ML-r2SCAN meta-GGA predicts that Dy8CuSi7Pd7Au (Pm, #6) has a phonon-limited resistivity at 300 K of 64 μΩ cm.
ML-HSE06+SOC gives the In0.5Al0.3125Ga0.1875As/MgS1−xSex (x = 0.0625) heterojunction, (001) orientation, at the in-plane lattice constant of AlP0.5625Sb0.4375 (remark: this method failed a lab check) an electron barrier from the first layer into the second of 0.71 eV.
ML-HSE06 hybrid DFT gives Ti on Fe's site in Fe2Ti2O7 (C2/c) (remark: further charges may be stable) a transition level above valence band (0/-1) of 3.89 eV.
ML-r2SCAN+rVV10 gives Cr2ZrO8 (P-3m1) an estimated band gap of 2.38 eV.
ML-r2SCAN+rVV10 predicts that the (20-1) surface plane of K6H5Cl (C2/m, #12) has an ionization energy of 4.04 eV.
ML-RPBE predicts that the (0001) surface plane of GaGeSe (R-3m, #166) has an adsorption energy of N by RPBE of 2.93 eV.
ML-r2SCAN meta-GGA gives a dilute Ge solute in Au (Fm-3m) a heat of solution from its element of 0.65 eV.
ML-r2SCAN meta-GGA gives CsZn2AlTe4 (cesium zinc aluminum telluride) (I-4, #82) a bulk modulus of 31.8 GPa.
ML-r2SCAN+rVV10 gives the Sr-Cu compound Sr3Cu11 (Immm, #71) an estimated band gap of 0.00 eV.
ML-r2SCAN+rVV10 predicts that C12H8BrFO (Cc) has a hole mass of 8.0 m_e.
ML-r2SCAN meta-GGA gives the (110) surface plane of Ca3Al6Zn4S2 (calcium aluminum zinc sulfide) (P4/mmm, #123) a work function of 3.62 eV.
ML-HSE06+SOC predicts that the In0.625Ga0.375As0.5625P0.4375/GaAs1−xSbx (x = 0.5) heterojunction, (001) orientation, at the in-plane lattice constant of GaSb (remark: this method failed a lab check) has an electron barrier from the first layer into the second of 0.21 eV.
ML-r2SCAN+rVV10 predicts that amorphous Fe72B18Ti10 oxide (remark: a learned potential made the glass) has a formation energy of -2.30 eV/atom.
ML-r2SCAN with HSE06 band edges predicts that Li vacancy in K2Li14ZrPb4O17 (C2/c) (in the growth that favours it most) (remark: further charges may be stable) has a formation energy with Fermi level in mid gap of 0.81 eV.
ML-r2SCAN meta-GGA gives SrCu3Ga2Ta2O12 (Pn-3, #201) a mean electron effective mass of 12.3 m_e.
ML-r2SCAN+rVV10 gives Na2PdH2F8 (C2/m, #12) a shear modulus of 17.3 GPa.